Learned estimates of DFT results for known or invented materials (not first-principles results).

Q: What does ML-r²SCAN+rVV10 give for RbTlH2Br4 (Imm2, no. 44)?
A: The mean electron effective mass is 0.67 m_e.